Estimates for ideal, clean interfaces

According to ML-predicted r2SCAN+rVV10, an orthorhombic Cu3Al(100)/orthorhombic MgB4(100) junction (remark: this method failed a lab check: work of separation) has a work of separation of 1.8 J/m². At the ML-predicted r2SCAN+rVV10 level, a cubic LuRh2(111)/hexagonal Na3As(10-10) junction (remark: this method failed a lab check: work of separation) shows a work of separation of 1.7 J/m². At the ML-predicted r2SCAN+rVV10 level, a cubic VRh3(100)/cubic Ra(110) junction shows a work of separation of 2.24 J/m². According to ML-predicted r2SCAN+rVV10, a cubic Al(100)/tetragonal SrS2(001) junction (remark: this method failed a lab check: work of separation) has a work of separation of 1.63 J/m². According to ML-predicted r2SCAN+rVV10, I41/amd WB(001) on Pm-3m HoMg(100) has a work of separation of 3.42 J/m². According to ML-predicted r2SCAN+rVV10, a cubic ThTe(111)/trigonal BaMg2Sb2(0001) junction (remark: this method failed a lab check: work of separation) has a work of separation of 1.19 J/m². At the ML-predicted r2SCAN+rVV10 level, a cubic MgAg(110)/cubic Ag(110) junction shows a work of separation of 2.03 J/m². According to ML-predicted r2SCAN+rVV10, Pm-3m YPt3(110) on Pnma SrNbO3(100) has a work of separation of 3.91 J/m². According to ML-predicted r2SCAN+rVV10, P6/mmm TiB2(10-12) on P42/nmc HgI2(001) (remark: this method failed a lab check: work of separation) has a work of separation of 1.8 J/m². At the ML-predicted r2SCAN+rVV10 level, a cubic YPd3(110)/tetragonal SnO2(100) junction (remark: this method failed a lab check: work of separation) shows a work of separation of 2.45 J/m². According to ML-predicted r2SCAN+rVV10, a tetragonal Ba2CaWO6(110)/cubic PbSe(100) junction has a work of separation of 1.02 J/m². At the ML-predicted r2SCAN+rVV10 level, a cubic AcH2(111)/cubic ZrRh3(111) junction shows a work of separation of 2.59 J/m². At the ML-predicted r2SCAN+rVV10 level, a tetragonal V5Si3(100)/orthorhombic NiSb2(101) junction shows a work of separation of 3.06 J/m². At the ML-predicted r2SCAN+rVV10 level, an orthorhombic Pt3Ge2(001)/hexagonal PdTe(0001) junction shows a work of separation of 1.77 J/m². At the ML-predicted r2SCAN+rVV10 level, a HfO2(210) (Pca21)/hexagonal K3P(10-10) junction shows a work of separation of 1.08 J/m². According to ML-predicted r2SCAN+rVV10, a cubic ScPd3(111)/trigonal SnS2(0001) junction (remark: this method failed a lab check: work of separation) has a work of separation of 1.46 J/m².